Estimates, from a fitted model

ML-estimated band gap [electronvolts]
CuGe₀.₉₄Si₀.₀₆O₃ = 3.54
MgSr₂P₂ = 1.89
Rb2BaAs2O7 (P21/c) = 4.85
La0.2Y0.8Nd3S6 (P21/m) = 2.29
Li2Pt(IO3)6 = 2.46
Ga₀.₀₅La₀.₉₅N = 1.51
CdSrNa₂Sb₂ = 0.76
BaCFKO3 (P-6m2) = 6.31